Calculated results with some random noise added

Task: estimate the approximate HSE06 result for the 1NN complex of a single P vacancy with one Mg atom in place of a host Ga atom in zinc-blende GaP (remark: v_P can rearrange into a lower defect).
Answer: binding energy in the neutral charge state 2.69 eV

Q: What does approximate HSE06 give for the V_Mo defect immediately neighbouring a vacant Mo site in 2H-MoS2 (P63/mmc) (remark: v_Mo–v_Mo(-1) can rearrange into a lower defect; v_Mo–v_Mo can rearrange into a lower defect; the host may rearrange around v_Mo–v_Mo(-1))?
A: The ε(-1/-2) above the valence band maximum is 0.64 eV.

Q: What does approximate HSE06 give for the nearest-neighbour configuration of the Si-on-Y substitution and Si occupying one Y site in C-type Y2O3 (remark: the host may rearrange around Si_Y–Si_Y(+4))?
A: The transition level above valence band (+4/+3) is 0.14 eV.

Q: What does approximate HSE06 give for the Ge vacancy in the first coordination shell of B on the Ge sublattice in zinc-blende SiGe (F-43m) (an ordered alloy) (remark: B_Ge–v_Ge(+1) can rearrange into a lower defect; B_Ge–v_Ge(0) can rearrange into a lower defect; at or just beyond a band edge in HSE06)?
A: The E(+1/0) − E_VBM is -0.15 eV.

Task: estimate the approximate HSE06 result for C on O's site next to N on O's site in α-Al2O3.
Answer: neutral complex dissociation energy 2.45 eV

Task: estimate the approximate HSE06 result for Ta replacing a Hf atom next to an extra, interstitial H atom in HfZrO4 (Pc) (an ordered alloy).
Answer: -1/-2 level relative to the VBM 5.04 eV

Q: What does approximate HSE06 give for the nearest-neighbour configuration of an extra H atom between lattice sites and Ta occupying one W site in 2H-WSe2?
A: The neutral binding energy is 1.46 eV.

Q: What does approximate HSE06 give for the first-neighbour pair formed by the Ca monovacancy and substitutional La on the Ca site in CaF2 (Fm-3m) (remark: the host may rearrange around La_Ca–v_Ca(+1))?
A: The +1/0 level relative to the VBM is 0.53 eV.

Q: What does approximate HSE06 give for the Sc monovacancy paired with a single Si atom replacing Sc at nearest-neighbour distance in C-type Sc2O3?
A: The binding energy (positive if they attract) (Fermi level at the conduction band's bottom) is -0.2 eV.

Task: estimate the approximate HSE06 result for the Ga_Si-Fe_i pair in silicon (remark: at or just beyond a band edge in HSE06).
Answer: CBM-referenced depth of ε(0/-1) 0.24 eV

Task: estimate the approximate HSE06 result for the F-on-O substitution with the F interstitial as its nearest neighbour in bixbyite In2O3 (remark: F_i can rearrange into a lower defect).
Answer: binding energy (positive if they attract) (between neutral defects) 2.03 eV

Task: estimate the approximate HSE06 result for Mg on the Si sublattice in the first coordination shell of F substituting for O in alpha-quartz SiO2 (P3221).
Answer: binding energy (positive if they attract) (Fermi level at the conduction band's bottom) -1.35 eV

Task: estimate the approximate HSE06 result for Zn on Ga's site next to a vacancy of Sb in zinc-blende GaSb (F-43m) (remark: the host may rearrange around Zn_Ga–v_Sb(-2); v_Sb(-1) can rearrange into a lower defect; v_Sb can rearrange into a lower defect).
Answer: binding energy at E_F = the conduction band's bottom 0.55 eV

Task: estimate the approximate HSE06 result for a complex of a La_Hf substitution and a H interstitial in m-HfO2.
Answer: energy lowering upon pairing, La_Hf(0) + H_i(+1) → La_Hf–H_i(+1) -0.06 eV

Q: What does approximate r2SCAN give for the -2 state of As on the Si site paired with a Si vacancy in SiC (4H, unpaired electrons: 1)?
A: The migration enthalpy (within the (0 0 1) plane) is 3.09 eV.

Task: estimate the approximate HSE06 result for Au migration by the interstitial mechanism in BN (P63/mmc) (hexagonal, charge -1).
Answer: migration barrier (within the (0 0 1) plane) 0.21 eV

Q: What does approximate HSE06 give for O on interstitial sites in the 0 charge state in zinc-blende CdTe?
A: The activation energy for migration (in all three dimensions) is 0.79 eV.

Task: estimate the approximate HSE06 result for C at a Ga site paired with a P atom occupying a N site in wurtzite GaN (remark: C_Ga–P_N(+1) can rearrange into a lower defect; C_Ga–P_N can rearrange into a lower defect).
Answer: binding energy with the Fermi level at the conduction band's bottom 1.96 eV

Task: estimate the approximate HSE06 result for a single Al atom replacing Zn next to one Mg atom in place of a host Zn atom in wurtzite ZnO.
Answer: charge-neutral pair binding energy 0.28 eV

Q: What does approximate HSE06 give for the nearest-neighbour configuration of Nb substituting for Ti and substitutional Al on the Ti site in anatase TiO2 (remark: the host may rearrange around Al_Ti–Nb_Ti(+2))?
A: The depth of the +2/+1 level below the CBM is 3.41 eV.

Q: What does approximate HSE06 give for Zn substituting for Sn paired with the Sb-on-Sn substitution at nearest-neighbour distance in rutile SnO2 (P42/mnm)?
A: The energy lowering upon pairing, Sb_Sn(+1) + Zn_Sn(0) → Sb_Sn–Zn_Sn(+1) is 0.47 eV.

Q: What does approximate HSE06 give for the first-neighbour pair formed by substitutional F on the O site and N occupying one O site in rhombohedral LaAlO3 (remark: the host may rearrange around F_O–N_O(+2))?
A: The transition level above valence band (+2/+1) is 0.72 eV.

Q: What does approximate HSE06 give for the +2 state of interstitially diffusing Ti in zircon, ZrSiO4 (unpaired electrons: 2)?
A: The migration barrier (along [0 0 1]) is 0.27 eV.

Task: estimate the approximate HSE06 result for a nearest-neighbor pair of a hydrogen atom at an interstitial site and sulfur substituting for germanium in diamond-cubic Ge (remark: at or just beyond a band edge in HSE06).
Answer: transition level above valence band (+1/-1) 0.46 eV